Q: What does ML-r2SCAN give for copper containing dissolved lithium at 900 kelvin?
A: The free energy of segregation to grain boundaries is -0.2 eV.

Q: What does ML-r2SCAN+rVV10 with HSE06 band edges give for F-43m ZnTe(110) on F-43m AlAs(110)?
A: The valence offset (film less substrate) is 0.2 eV.

Task: estimate the ML-r2SCAN+rVV10 result for Sc(0001) on NbB(010) (CrB structure) (remark: this method failed a lab check).
Answer: work of separation 3.8 J/m²

Q: What does ML-r2SCAN give for K3CaMg4Tl3CdF18 (space group R-3m)?
A: The mean electron mass is 1.0 electron masses.

Task: estimate the ML-r2SCAN+rVV10 with HSE06 band edges result for Te vacancy in Zn4Te3S (space group Pmn21) (remark: further charges may be stable).
Answer: transition level above valence band (0/-1) 1.6 eV

Task: estimate the ML-r2SCAN result for a (0 1 1)-oriented Ho2Si2O7 surface (space group P2_1/m) (from the bulk band edges) (remark: 4f levels left out).
Answer: ionization potential 7.7 eV

Task: estimate the ML-r2SCAN result for Y2ScMn3Ni6Ge6 (space group P-3m1).
Answer: predicted band gap 0.0 eV

Task: estimate the ML-r2SCAN result for InZr2SiN5 (space group Pnma).
Answer: electronic permittivity by r2SCAN 7.7

Task: estimate the ML-r2SCAN result for Cs6BaTh2RuF20 (space group P21/c).
Answer: shear modulus 13 GPa

Task: estimate the ML-r2SCAN+rVV10 result for cubic Au(111) covered by cubic Ta(110) (remark: this method failed a lab check).
Answer: work of separation 4.0 J/m²

Task: estimate the ML-HSE06 result for SbTa2Se2S4 (space group R3m).
Answer: predicted band gap 0.0 eV

Task: estimate the ML-r2SCAN result for RbLu(CO3)2 (space group C2/c).
Answer: mean electron mass 1.1 electron masses

Q: What does ML-r2SCAN give for O-terminated diamond(111) with a ScH2 overlayer?
A: The interface energy is -6.9 J/m².

Task: estimate the ML-r2SCAN result for amorphous Si76Sr24 oxide (remark: a learned potential made the glass).
Answer: formation energy -3.0 eV/atom

Q: What does ML-r2SCAN+rVV10 with HSE06 band edges give for a film of cubic Nb(110) on rhombohedral Sb2TeSe2(0001) (remark: this method failed a lab check)?
A: The electron barrier is -0.1 eV.

Q: What does ML-r2SCAN+rVV10 give for Sn0.59Si0.22Zr0.19O2 glass (remark: a learned potential made the glass)?
A: The formation energy is -2.3 eV/atom.